Estimates, from a fitted model

Correction: the ML-estimated band-gap energy of Tl₂Se₀.₈O₀.₂ (No. 166) is 0.58 eV.

Correction: the ML-estimated hardness of SmGa1.05Ge0.9216Si0.0384 is 10.6 GPa.

Correction: the ML-estimated band-gap energy of Li3Al0.02Ga0.98N2 is 3.77 eV.

Correction: the ML-estimated zero-frequency dielectric constant of Ba₃RhS₆Yb [No. 167] is 11.

Correction: the ML-estimated melting point of BrClPb is 700 kelvin.

Correction: the ML-estimated optical dielectric constant of In₃NbO₆ is 4.7.

Correction: the ML-estimated formation enthalpy of Br₆NaRb₂Sm is -2.08 eV/atom.

Correction: the ML-estimated elastic constant C44 of CCs₃CuF₉Tl is 10.2 GPa.